# Surrogate-model predictions for known or invented materials (not calculations)

ML-r2SCAN run on Cu-Ni-Pt-Rh compound CuNiPt2Rh5 in C2/c finished: estimated energy gap including spin-orbit interaction = 0.00 eV